- NaSrBP$_{2}$O$_{8}$ (space group Pmn2$_{1}$): ML-HSE06 estimated E$_{g}$ 7.51 eV
- Ia-3 La2O3(110) on P21/m Zn3Mo2O9(10-2): ML-r²SCAN+rVV10 with HSE06 band edges valence band lineup (La$_{2}$O$_{3}$ measured from Zn$_{3}$Mo$_{2}$O$_{9}$) 0.64 eV
- WRu7 (space group P-6m2): ML-r2SCAN electron-phonon resistivity at 300 K 13.8 μΩ cm
- monolayer PdSe2 on Co(10-10): ML-r²SCAN+rVV10 with HSE06 band edges (remark: this method failed a lab check) Schottky barrier height for electrons 1.11 eV